A fitted model's guesses for real and hypothetical materials:

Formula	Method	Remark	Estimated Tauc band gap [eV]
amorphous Sb32Ge58Te10	ML-r2SCAN with HSE06's shift	a learned potential made the glass; this method failed a lab check	0.27
amorphous Ta2O5-Y2O3-Al2O3 (17 mol% Y2O3 and 8 mol% Al2O3, balance Ta2O5)	ML-r2SCAN with HSE06's shift	a learned potential made the glass; this method failed a lab check	4.78
amorphous B0.86Hf0.14O1.57	ML-r2SCAN with HSE06's shift	a learned potential made the glass; this method failed a lab check	6.70
amorphous In49Ga22Sn18W11 oxide	ML-r2SCAN with HSE06's shift	a learned potential made the glass; this method failed a lab check	3.04
amorphous SnO2-In2O3-Al2O3-SiO2 (22.4 mol% SiO2, 17.1 mol% In2O3 and 14.5 mol% Al2O3, balance SnO2)	ML-r2SCAN with HSE06's shift	a learned potential made the glass; this method failed a lab check	3.05
amorphous Bi2O3-TeO2-Nb2O5 (34.5 mol% Bi2O3 and 9.4 mol% Nb2O5, balance TeO2)	ML-r2SCAN with HSE06's shift	a learned potential made the glass; this method failed a lab check	3.52
amorphous Zr0.55Hf0.28Al0.17OxNy (N/(N+O) = 0.07)	ML-r2SCAN with HSE06's shift	a learned potential made the glass; this method failed a lab check	4.34
amorphous BaO-SiO2 (32 mol% SiO2, balance BaO)	ML-r2SCAN with HSE06's shift	a learned potential made the glass; this method failed a lab check	4.91
amorphous In56Zn22Ga13W9 oxide	ML-r2SCAN with HSE06's shift	a learned potential made the glass; this method failed a lab check	2.77
amorphous Ta57Ni35Hf8 oxide	ML-r2SCAN with HSE06's shift	a learned potential made the glass; this method failed a lab check	4.60
amorphous ZrO2-Ta2O5-Lu2O3 (20.3 mol% Ta2O5 and 6.3 mol% Lu2O3, balance ZrO2)	ML-r2SCAN with HSE06's shift	a learned potential made the glass; this method failed a lab check	4.89
amorphous HfO2-GeO2-La2O3-Nb2O5 (30.6 mol% GeO2, 10 mol% La2O3 and 7.6 mol% Nb2O5, balance HfO2)	ML-r2SCAN with HSE06's shift	a learned potential made the glass; this method failed a lab check	4.71